Estimated by a model fitted to DFT

Within ML-predicted r2SCAN+rVV10, Sr(111) on VB(101) (CrB structure) (remark: this method has passed no lab check, and failed one on pairs that react) is found to have a work of separation of 2.1 J/m².
Within ML-predicted r2SCAN+rVV10, P4/nmm BiOCl(001) on Fm-3m AgBr(100) is found to have a work of separation of 0.5 J/m².
Within ML-predicted r2SCAN+rVV10, half-Heusler NdPdBi(110) covered by B2 VTc(100) (remark: this method failed a lab check: work of separation) is found to have a work of separation of 2.9 J/m².
orthorhombic FeP2(101) covered by cubic MgAl2O4(100) was studied in ML-predicted r2SCAN+rVV10, where its work of separation equals 1.7 J/m².
Within ML-predicted r2SCAN+rVV10, rhombohedral KLaO2(10-14) covered by tetragonal CuInS2(110) is found to have a work of separation of 0.7 J/m².
Within ML-predicted r2SCAN+rVV10, hexagonal MoTe2(0001) covered by delafossite PtCoO2(01-12) (remark: this method failed a lab check: work of separation) is found to have a work of separation of 0.7 J/m².
Within ML-predicted r2SCAN+rVV10, hexagonal Co(0001) covered by tetragonal VNi3(101) is found to have a work of separation of 5 J/m².
Pm-3n W(110) on Cmcm Fe3Al2Si4(010) was studied in ML-predicted r2SCAN+rVV10, where its work of separation equals 5.4 J/m².
orthorhombic PbBr2(001) covered by monoclinic Pt6Si5(001) was studied in ML-predicted r2SCAN+rVV10 (remark: this method failed a lab check: work of separation), where its work of separation equals 0.7 J/m².
Within ML-predicted r2SCAN+rVV10, defect chalcopyrite ZnIn2Se4(100) covered by cubic NaBr(100) is found to have a work of separation of 0.2 J/m².
Within ML-predicted r2SCAN+rVV10, Pd(111) on Ca-ended CaTiO3(010) (orthorhombic perovskite structure) (remark: this method failed a lab check: a work of adhesion's change between two substrates) is found to have a work of separation of 1.2 J/m².
orthorhombic Zr2Se(110) covered by hexagonal Nb3Se4(10-10) was studied in ML-predicted r2SCAN+rVV10, where its work of separation equals 2 J/m².